Estimates, from a fitted model

# ML-estimated formation enthalpy [eV/atom]; ML-estimated thermal conductivity [W/(m K)]
RbMgH3, -0.35, 4.85
O4Te, -0.46, 11.5
SrY2Ti2Te4S4, -1.60, 0.68
RbBrO2F2, -1.16, 0.70
K4Ca3F10, -3.66, 3.61
Ti2Pr2O7 [No. 227], -3.62, 1.86
Mg3Sn5Te6Se18S7, -0.41, 0.69
FeTl2SiS4, -0.66, 0.81